ML-r2SCAN+rVV10 with HSE06 band edges gives the P6₃mc CdS(10-10)/P-3m1 La₂O₃(0001) interface a ΔEv (film relative to the substrate) of 0.62 eV. ML-r2SCAN+rVV10 with HSE06 band edges gives the Fm-3m RbBr(100)/R3c LiNbO₃(11-20) interface a ΔEv (film relative to the substrate) of 1.14 eV. ML-r2SCAN+rVV10 with HSE06 band edges predicts that the R-3c LaAlO₃(01-12)/I-42m Zr₃GeO₈(001) interface has a ΔEv (film relative to the substrate) of 1.52 eV. ML-r2SCAN+rVV10 with HSE06 band edges gives the F-43m BN(110)/F-43m BeTe(110) interface a ΔEv (film relative to the substrate) of -2.58 eV. ML-r2SCAN+rVV10 with HSE06 band edges predicts that Pnma YScO3(100) on I41/a BaMoO4(001) has a ΔEv (film relative to the substrate) of 1.36 eV. ML-r2SCAN+rVV10 with HSE06 band edges predicts that the C2/c NdB₃O₆(10-1)/P2₁/m Zn₃Mo₂O₉(001) interface (remark: 4f levels left out) has a ΔEv (film relative to the substrate) of -0.33 eV. ML-r2SCAN+rVV10 with HSE06 band edges predicts that the P2₁/m HfS₃(001)/P3₁21 Se(10-10) interface has a ΔEv (film relative to the substrate) of -1.27 eV. ML-r2SCAN+rVV10 with HSE06 band edges gives the P6₃/mmc BaNiO₃(11-20)/Fd-3m ZnAl₂S₄(100) interface a ΔEv (film relative to the substrate) of -1.42 eV.